Estimated by a model fitted to DFT

{"compound": "P63/mmc C(0001) on I4/mcm Ta2Si(211)", "method": "ML-estimated r2SCAN+rVV10", "ideal work of separation (W_sep) [J/m2]": 0.5}
{"compound": "orthorhombic Ga(100)/orthorhombic InS(010)", "method": "ML-estimated r2SCAN+rVV10", "remark": "this method failed a lab check: work of separation", "ideal work of separation (W_sep) [J/m2]": 0.9}
{"compound": "cubic LaPd₃(100)/orthorhombic BiInO₃(100)", "method": "ML-estimated r2SCAN+rVV10", "remark": "this method failed a lab check: work of separation", "ideal work of separation (W_sep) [J/m2]": 1.9}
{"compound": "cubic Nb₃Ge(100)/cubic Ag₂O(100)", "method": "ML-estimated r2SCAN+rVV10", "remark": "this method failed a lab check: work of separation", "ideal work of separation (W_sep) [J/m2]": 4.7}
{"compound": "R-3m PtCoO2(11-20) on P3121 IrGe4(10-11)", "method": "ML-estimated r2SCAN+rVV10", "ideal work of separation (W_sep) [J/m2]": 2.2}
{"compound": "orthorhombic YScO₃(001)/orthorhombic Bi₂Al₄O₉(010)", "method": "ML-estimated r2SCAN+rVV10", "ideal work of separation (W_sep) [J/m2]": 0.6}
{"compound": "SrVO₃(110) (cubic perovskite structure) covered by Zr(0001)", "method": "ML-estimated r2SCAN+rVV10", "remark": "this method has passed no lab check, and failed one on pairs that react", "separation work [J/m2]": 3.1}
{"compound": "hexagonal Zr₂InN(0001)/tetragonal CuAu(101)", "method": "ML-estimated r2SCAN+rVV10", "ideal work of separation (W_sep) [J/m2]": 3.8}
{"compound": "cubic LaMg₂(100)/tetragonal MgF₂(110)", "method": "ML-estimated r2SCAN+rVV10", "remark": "this method failed a lab check: work of separation", "ideal work of separation (W_sep) [J/m2]": 0.9}
{"compound": "P63/mmc Hf(10-11) on Pm-3m LaPb3(100)", "method": "ML-estimated r2SCAN+rVV10", "ideal work of separation (W_sep) [J/m2]": 2.4}
{"compound": "cubic ErMg(100)/hexagonal AuSn(0001)", "method": "ML-estimated r2SCAN+rVV10", "ideal work of separation (W_sep) [J/m2]": 3.4}
{"compound": "hexagonal Mg(0001)/rhombohedral HgIn(101̄4)", "method": "ML-estimated r2SCAN+rVV10", "ideal work of separation (W_sep) [J/m2]": 1.3}